Estimates, from a fitted model

For each compound: ML-estimated Debye θ [K]; ML-estimated elastic modulus [GPa]; ML-estimated volume per atom [Å³]; ML-estimated linear thermal expansivity [10⁻⁶/K]
Ca0.1Sr0.9Pd3P = 226 112 17.79 14
Fe0.09Rh1.91 = 472 352 13.78 9
TiCoSn0.91Sb0.09 = 368 153 17.49 10
EuNaPSe4 = 177 30.4 27.3 20
Ga0.92In0.08 = 244 65 19.47 21
BaCo2Ga9 = 313 114 17.83 15
P321 F6Na2Pb = 244 36.6 14.07 29
Im-3m MoV = 404 199 14.57 7.4
BiOSSeSm = 217 81 22.4 14
AsC6 = 553 137 11.20 10
Ni3O2Tl2 = 197 68 14.88 17
EuISb = 152 35.2 35.2 21
EuS13 = 186 19.5 25.8 22
Y0.62Sc0.38Al3 = 507 141 18.65 15
Li0.88Nb3O1.26N2.74 = 453 298 10.77 9
Tm5Co2B6 = 429 225 13.78 8
CGeRe2Y = 303 205 15.79 7.2
CrO9Se2 = 241 28.7 14.77 24
InIrNi3 = 292 186 13.18 11
O2Sr2V2W3 = 299 180 16.49 10